Machine-learning estimates, not calculations

At the estimated HSE06 level, interstitial O adjacent to Cl on the O sublattice in α-Al2O3 shows an energy gain upon Cl_O(+1) + O_i(+1) → Cl_O–O_i(+2) of -0.07 eV. According to ML-estimated HSE06, the La_Hf-Na_Hf pair in monoclinic HfO2 has a binding energy (Fermi level at the host's own trapped hole's level) of 0.46 eV. According to surrogate HSE06, a carbon atom occupying an oxygen site next to substitutional phosphorus on the oxygen sublattice in β-Ga2O3 (remark: shallow levels aren't counted) has a thermodynamic charge transition level (+1/-1) from the valence band of 2.83 eV. At the ML-estimated HSE06 level, the Zr vacancy next to the Ag_Hf substitutional defect in HfZrO4 (space group Pc) (an ordered alloy) shows a binding energy of the pair in charge state -3 of 0.9 eV. At the estimated HSE06 level, interstitial Ta in the +3 charge state in ZrO2 (space group P21/c) (monoclinic) shows a migration barrier of 2.49 eV. According to ML-HSE06, the Cd_Ga-Cd_Zn complex in InGaZnO4 (space group P2/m) (an ordered alloy) has a binding energy (positive if they attract) (Cd_Ga(-1) + Cd_Zn(0) → Cd_Ga–Cd_Zn(-1)) of 0.03 eV. According to ML-predicted HSE06, the B_Si-O_Si complex in 4H-SiC has an energy gain upon B_Si(-1) + O_Si(0) → B_Si–O_Si(-1) of 0.41 eV. According to ML-predicted HSE06, Hf at a La site beside substitutional Ga on the La sublattice in hexagonal La2O3 (space group P-3m1) has a binding energy (positive if they attract) (Ga_La(+1) + Hf_La(+1) → Ga_La–Hf_La(+2)) of 0.16 eV. At the estimated HSE06 level, interstitially diffusing Ge carrying total charge +2 in ZnS (space group F-43m) (zinc-blende) shows a migration barrier of 1.05 eV. At the estimated HSE06 level, Be substituting for Al with interstitial N as its nearest neighbour in rhombohedral LaAlO3 (remark: shallow levels aren't counted) shows a E(+3/+2) − E_VBM of 0.45 eV. According to ML-HSE06, substitutional Ca on the In sublattice paired with interstitial Co in bixbyite In2O3 (space group Ia-3) has a stabilization energy of the pair in Ca_In(-1) + Co_i(+2) → Ca_In–Co_i(+1) of 1.16 eV. According to surrogate HSE06, a complex of a Ge atom occupying a Zr site and Ta in place of one Zr atom in ZrSiO4 (space group I41/amd) (remark: shallow levels aren't counted) has a transition level above valence band (-1/-2) of 5.64 eV.